Surrogate-model predictions

ML-estimated r2SCAN+rVV10 predicts that MoTe2(0001) (P63/mmc)/GaN(111)A (F-43m) has a work of separation of 0.78 J m-2.